Q: What does ML-HSE06 with spin–orbit coupling give for the AlAsSb (Sb fraction 0.125)/CdS0.375Se0.375Te0.25 interface, coherently strained to (001)-oriented In0.875Al0.125As (remark: this method failed a lab check)?
A: The electron barrier from AlAs0.875Sb0.125 into CdS0.375Se0.375Te0.25 is -0.6 eV.

Q: What does ML-r²SCAN+rVV10 give for NdAgSe4 (No. 19) (remark: 4f levels left out)?
A: The predicted band gap Eg is 0.8 eV.

Task: estimate the ML-r²SCAN, from the Fermi surface result for ordered FeSi0.25Sn0.75W (No. 64).
Answer: average unscreened plasma frequency 1.9 eV

Q: What does ML-HSE06 with spin–orbit coupling give for In0.5625Ga0.4375As0.125Sb0.875/GaSb on In0.1875Ga0.8125Sb(001) (remark: this method failed a lab check)?
A: The electron barrier from In0.5625Ga0.4375As0.125Sb0.875 into GaSb is 0.2 eV.